ML-r2SCAN meta-GGA gives AlBIrRe2 (#123) a logarithmic derivative of the magnetic moment with respect to volume of 4.5.
ML-r2SCAN meta-GGA gives Co8MnY3 (#160) a logarithmic derivative of the magnetic moment with respect to volume of 0.7.
ML-r2SCAN meta-GGA gives GdK2Nb5O15 (#55) a logarithmic derivative of the magnetic moment with respect to volume of 0.0.
ML-r2SCAN+U+rVV10 gives O9Tc2V (#36) a logarithmic derivative of the magnetic moment with respect to volume of 0.0.